Neural-network predictions (not first-principles results)

We ran ML-DFT (r2SCAN) on NaCa12H2Pd4 in I4_1/amd and found that its atomization energy per atom is 2.91 eV/atom.